1. SnMoRh₂ (space group P4/mmm, No. 123): ML-r2SCAN T_Debye 402 K
2. Cs₄IBr₃ (space group Cmmm, No. 65): ML-r2SCAN+rVV10 calculated density 3.8 g cm⁻³
3. SrCuGaSn₂ (space group I-4m2, No. 119): ML-r2SCAN Im(ε) at 633 nm 26
4. BaCu₂Ni₇ (space group C2/c, No. 15): ML-r2SCAN total DOS at the Fermi energy 0.8 per eV per atom
5. BaHf4GeB2RuN3 (space group P4/mmm): ML-r2SCAN net magnetization 0.00 μB per atom
6. MnGe₂Se₄ (space group Ama2, No. 40): ML-r2SCAN Fröhlich polaron constant α of conduction electrons 0.9
7. Zn2Cr3O8 (space group P63mc): ML-r2SCAN+U vibrational free energy F_vib at T = 100 K 71 meV/atom
8. YTm₃Th₃ZrV₄ (space group P2/m, No. 10): ML-r2SCAN total DOS at the Fermi energy 0.9 per eV per atom
9. MgRh₂ZnIr₂ (space group P-3m1, No. 164): ML-r2SCAN L* value 84
10. Ba₂Au₄Ag₃Bi (space group P-4m2, No. 115): ML-r2SCAN small-sphere absorption in water over the 700–1350 nm range 5.1 μm²/μm³
11. CaLaCo₄Ge₄ (space group P4/mmm, No. 123): ML-r2SCAN DOS spin polarization at E_F -1 %
12. Y₄SiZn₃ (space group Pmm2, No. 25): ML-r2SCAN product of bulk resistivity and mean free path (ρ_0λ) along the optimal axis 13 ×10⁻¹⁶ Ω m²
13. Ti₄IrIn₃ (space group P4/mmm, No. 123): ML-r2SCAN T_Debye 350 K
14. MgPdGeAu (space group F-43m): ML-r2SCAN R at λ = 550 nm 55 %
15. InP/In₀.₈₇₅Al₀.₁₂₅As₀.₃₇₅P₀.₆₂₅ heterojunction on GaAs(001): ML-HSE06+SOC estimated band gap of In₀.₈₇₅Al₀.₁₂₅As₀.₃₇₅P₀.₆₂₅ 1.3 eV
16. NaMgAs (space group P4/nmm): ML-DD-r2SCANH with spin-orbit coupling minimum direct energy gap less the fundamental gap with the dielectric-dependent hybrid DD-r²SCANH 0.00 eV